## MoSi3 on amorphous ZrO2
ML-DFT-r2SCAN results
remark: a learned potential made the glass; this method failed a lab check
effective metal work function: 4.0 eV

## crystalline Ru3WC4 on amorphous HfSiO4
ML-DFT-r2SCAN results
remark: a learned potential made the glass; this method failed a lab check
effective metal work function: 4.7 eV

## film of Lu₃Ni on ZrO₂
ML-DFT-r2SCAN results
remark: a learned potential made the glass; this method failed a lab check
effective metal work function: 3.6 eV

## film of Au₃Sc on ZrO₂
ML-DFT-r2SCAN results
remark: a learned potential made the glass; this method failed a lab check
effective metal work function: 4.0 eV

## film of Mo₃Re on Al₂O₃, with 2 interfacial O atoms per nm²
ML-DFT-r2SCAN results
remark: a learned potential made the glass; this method failed a lab check
effective metal work function: 4.2 eV

## film of Al₃Pd on SiO₂
ML-DFT-r2SCAN results
remark: a learned potential made the glass; this method failed a lab check
effective metal work function: 4.0 eV

## film of Mo₃In on ZrO₂, with 4.5 interfacial O atoms per nm²
ML-DFT-r2SCAN results
remark: a learned potential made the glass; this method failed a lab check
effective metal work function: 4.4 eV

## film of MoNi on HfO₂
ML-DFT-r2SCAN results
remark: a learned potential made the glass; this method failed a lab check
effective metal work function: 4.1 eV

## Zn3Y on amorphous HfO2
ML-DFT-r2SCAN results
remark: a learned potential made the glass; this method failed a lab check
effective metal work function: 3.4 eV

## film of crystalline Nb₃VC₄ on HfO₂
ML-DFT-r2SCAN results
remark: a learned potential made the glass; this method failed a lab check
effective metal work function: 4.2 eV

## film of crystalline Nb₃MoC₄ on Al₂O₃
ML-DFT-r2SCAN results
remark: a learned potential made the glass; this method failed a lab check
effective metal work function: 4.1 eV

## SbSi3 on amorphous ZrO2
ML-DFT-r2SCAN results
remark: a learned potential made the glass; this method failed a lab check
effective metal work function: 3.9 eV

## film of crystalline ScN on ZrO₂
ML-DFT-r2SCAN results
remark: a learned potential made the glass; this method failed a lab check
effective metal work function: 4.0 eV

## film of crystalline Ta₃MoN₄ on HfSiO₄, with 4.5 interfacial O atoms per nm²
ML-DFT-r2SCAN results
remark: a learned potential made the glass; this method failed a lab check
effective metal work function: 5.2 eV

## film of Ni₃Nb on HfSiO₄
ML-DFT-r2SCAN results
remark: a learned potential made the glass; this method failed a lab check
effective metal work function: 4.4 eV

## film of largely disordered Pb₃Zr on HfSiO₄
ML-DFT-r2SCAN results
remark: a learned potential made the glass; this method failed a lab check
effective metal work function: 4.1 eV

## film of CoW on HfO₂
ML-DFT-r2SCAN results
remark: a learned potential made the glass; this method failed a lab check
effective metal work function: 4.1 eV

## film of crystalline V₃TiN₄ on Al₂O₃
ML-DFT-r2SCAN results
remark: a learned potential made the glass; this method failed a lab check
effective metal work function: 3.8 eV

## film of Ni₃Mo on SiO₂
ML-DFT-r2SCAN results
remark: a learned potential made the glass; this method failed a lab check
effective metal work function: 4.4 eV

## Ni3Co on amorphous ZrO2 with 4.5 O/nm² between them
ML-DFT-r2SCAN results
remark: a learned potential made the glass; this method failed a lab check
effective metal work function: 5.0 eV

## film of crystalline PtW on HfO₂
ML-DFT-r2SCAN results
remark: a learned potential made the glass; this method failed a lab check
effective metal work function: 4.5 eV

## V3Ir on amorphous HfO2 with 2 O/nm² between them
ML-DFT-r2SCAN results
remark: a learned potential made the glass; this method failed a lab check
effective metal work function: 4.0 eV

## film of LaSn on HfO₂, with 4.5 interfacial O atoms per nm²
ML-DFT-r2SCAN results
remark: a learned potential made the glass; this method failed a lab check
effective metal work function: 3.5 eV

## crystalline Zr3Al on amorphous Al2O3
ML-DFT-r2SCAN results
remark: a learned potential made the glass; this method failed a lab check
effective metal work function: 3.7 eV

## film of Ta₃Y on ZrO₂
ML-DFT-r2SCAN results
remark: a learned potential made the glass; this method failed a lab check
effective metal work function: 3.6 eV

## film of largely disordered CrHf on ZrO₂
ML-DFT-r2SCAN results
remark: a learned potential made the glass; this method failed a lab check
effective metal work function: 3.6 eV

## film of BaRu on ZrO₂
ML-DFT-r2SCAN results
remark: a learned potential made the glass; this method failed a lab check
effective metal work function: 3.6 eV

## film of crystalline MoWC₂ on ZrO₂, with 7 interfacial O atoms per nm²
ML-DFT-r2SCAN results
remark: a learned potential made the glass; this method failed a lab check
effective metal work function: 4.4 eV

## Fe3Ti on amorphous SiO2
ML-DFT-r2SCAN results
remark: a learned potential made the glass; this method failed a lab check
effective metal work function: 4.0 eV

## film of largely disordered MgMo on ZrO₂, with 7 interfacial O atoms per nm²
ML-DFT-r2SCAN results
remark: a learned potential made the glass; this method failed a lab check
effective metal work function: 3.5 eV

## film of crystalline HfMoC₂ on HfSiO₄
ML-DFT-r2SCAN results
remark: a learned potential made the glass; this method failed a lab check
effective metal work function: 4.4 eV

## film of PdTa on HfO₂, with 7 interfacial O atoms per nm²
ML-DFT-r2SCAN results
remark: a learned potential made the glass; this method failed a lab check
effective metal work function: 4.6 eV